Values estimated by a neural network (not first-principles results).

In(101) bonded to LiNbO3(11−20) by ML-r2SCAN+rVV10 with HSE06 band edges -> electron barrier 0.58 eV
I4/mmm Ca4As2O(001)/Pnma CaH2(001) junction by ML-r2SCAN+rVV10 with HSE06 band edges -> valence offset (film less substrate) 1.88 eV
amorphous Al14Ge12Se74 by ML-r2SCAN+D3 (remark: a learned potential made the glass) -> formation energy -0.29 eV/atom
WMn5O8 (#16) by ML-r2SCAN+U -> mean linear thermal expansion at 300 K 9.1 ppm/K
WPtBaO6(11-22) (#149), from the bulk band edges by ML-r2SCAN meta-GGA -> ionization energy 6.17 eV
amorphous Si0.62Y0.22Sc0.16OxNy (N/(N+O) = 0.23) by ML-HSE06 hybrid DFT (remark: a learned potential made the glass) -> predicted gap with tail states 4.59 eV
Sm4Hf3TiAl12Ga4 (P3m1), (11-20) surface by ML-r2SCAN meta-GGA -> surface energy 1.48 J/m2
amorphous Nb0.82Si0.18OxNy (N/(N+O) = 0.18) by ML-r2SCAN with HSE06's shift (remark: a learned potential made the glass; this method failed a lab check) -> predicted Tauc gap 3.54 eV
Ag2BPO4 (P1) by ML-r2SCAN+rVV10 -> predicted band gap 0.81 eV
amorphous Ge22Si6Sn12Te60 by ML-r2SCAN with HSE06's shift (remark: a learned potential made the glass; this method failed a lab check) -> predicted Tauc gap 0.43 eV
Ti2CN(10-14) (#166) by ML-r2SCAN meta-GGA -> adsorption energy of H by r2SCAN 0.07 eV
In2TeS2 (Cc), (010) surface by ML-r2SCAN meta-GGA -> surface energy 0.38 J/m2